## monolayer Bi2Se3 on Cu(100)
ML-r2SCAN+rVV10 results
unrelaxed work of separation: 1.52 J/m²